# ML estimates for real and hypothetical materials (not calculations)

With ML-r2SCAN meta-GGA, we obtain for AgAlS₂ (I4̄2d, No. 122) (remark: without LO-TO splitting) a highest optical phonon frequency at Γ of 446 cm^-1.
Calculations on CePtAu (P6̄2m, No. 189) with ML-r2SCAN meta-GGA (remark: without LO-TO splitting) yield a highest optical phonon frequency at Γ of 155 cm^-1.
Calculations on Bi₂(SeN₃)₂(SeN₄) (C2/c, No. 15) with ML-r2SCAN meta-GGA (remark: without LO-TO splitting) yield a highest optical phonon frequency at Γ of 2088 cm^-1.
Calculations on KTeOF₃ (P4₂/n, No. 86) with ML-r2SCAN meta-GGA (remark: without LO-TO splitting) yield a highest optical phonon frequency at Γ of 718 cm^-1.
Calculations on TmAgS2 (P212121) with ML-r2SCAN meta-GGA (remark: without LO-TO splitting) yield a highest optical phonon frequency at Γ of 332 cm^-1.
Calculations on BeNiSnO₄ (Imma, No. 74) with ML-r²SCAN+U (remark: without LO-TO splitting) yield a highest optical phonon frequency at Γ of 793 cm^-1.
Calculations on ThZr2GeO8 (Cm) with ML-r2SCAN meta-GGA (remark: without LO-TO splitting) yield a highest optical phonon frequency at Γ of 770 cm^-1.
With ML-r²SCANh, we obtain for TiGa₂O₅ (Amm2, No. 38) (remark: without LO-TO splitting) a highest optical phonon frequency at Γ of 837 cm^-1.
With ML-r2SCAN meta-GGA, we obtain for Rb₄PrBi(IO₃)₁₀ (C2, No. 5) (remark: without LO-TO splitting) a highest optical phonon frequency at Γ of 834 cm^-1.
Calculations on Cd3BeSe4 (I-42m) with ML-r2SCAN meta-GGA (remark: without LO-TO splitting) yield a highest optical phonon frequency at Γ of 445 cm^-1.
With ML-r²SCAN+U, we obtain for Bi₂MnO₄ (P4₂/mbc, No. 135) (remark: without LO-TO splitting) a highest optical phonon frequency at Γ of 624 cm^-1.
Calculations on Ba₂Ra₄Os₂N₆O (P4/nmm, No. 129) with ML-PBEsol+U (remark: without LO-TO splitting) yield a highest optical phonon frequency at Γ of 885 cm^-1.
With ML-r2SCAN meta-GGA, we obtain for LaMgVCuB2O9 (P4/nmm) (remark: without LO-TO splitting) a highest optical phonon frequency at Γ of 1186 cm^-1.
With ML-r²SCAN+rVV10, we obtain for Li₂PoCl₆ (Fm3̄m, No. 225) (remark: without LO-TO splitting) a highest optical phonon frequency at Γ of 314 cm^-1.
Calculations on LiSbS2 (Pnma) with ML-r2SCAN meta-GGA (remark: without LO-TO splitting) yield a highest optical phonon frequency at Γ of 412 cm^-1.
With ML-r²SCAN+rVV10, we obtain for Np₃Po₄ (I4̄3d, No. 220) (remark: without LO-TO splitting) a highest optical phonon frequency at Γ of 120 cm^-1.